Estimated by a model fitted to DFT

compound & system & method & binding energy of the neutral pair [eV] \\
\hline
ferroelectric orthorhombic HfO2 & nearest-neighbour configuration of a single La atom replacing Hf and Se occupying one O site & surrogate HSE06 & 1.36 \\